# Output of a DFT surrogate for materials that may not exist

ML-r²SCAN run on TaNbRu6 (Fm-3m) finished: formation energy per atom = -0.21 eV per atom
ML-r²SCAN run on NaSr4SiS4 (Ccce), (100) surface finished: surface energy σ = 0.41 J/m^2
ML-HSE06 run on In₂TeSe₂ (#109), (110) surface plane, from the bulk band edges finished: ionisation energy = 5.93 eV
ML-HSE06 + SOC run on SiGe (71.875% Ge)/Ge heterojunction on Si₀.₅Ge₀.₅(001) (remark: this method failed a lab check) finished: valence band discontinuity ΔEv (positive if higher in Si₀.₂₈₁₂₅Ge₀.₇₁₈₇₅) = -0.30 eV
ML-r²SCAN run on CuInPoSe (#24), (011) surface plane finished: work function = 4.81 eV
ML-r²SCAN run on Na₉Si₂PtRh₃O₁₈ (#9) finished: formation energy per atom = -1.71 eV per atom
ML-r2SCAN+rVV10 run on KSr3La3Tl2Te3S6 (I4mm), (110) surface, from the bulk band edges finished: ionisation energy = 4.32 eV
ML-HSE06 run on FeSb₂O₄ (#135), (100) surface plane, from the bulk band edges finished: ionisation energy = 5.99 eV